ML-r2SCAN+rVV10 gives Pnnm PtGe2(010) on Im-3m W(111) (remark: this method failed a lab check) a work of separation of 3.78 J/m².
ML-r2SCAN+rVV10 predicts that HgI₂(001)/CuInSe₂(101) (remark: this method failed a lab check) has a work of separation of 0.19 J/m².